Values estimated by a neural network for real and hypothetical materials

ML-r2SCAN run on Ti2AlN deposited on GaN(000-1) finished: interface energy E_int = -1.85 J/m²
ML-r2SCAN run on Nb3Ga2 on 6H-SiC(0001) finished: interface energy E_int = 2.23 J/m²
ML-r2SCAN run on HfRh deposited on AlN(0001) finished: interface energy E_int = 1.75 J/m²
ML-r2SCAN run on Sm on GaAs(110) finished: interface energy E_int = -3.31 J/m²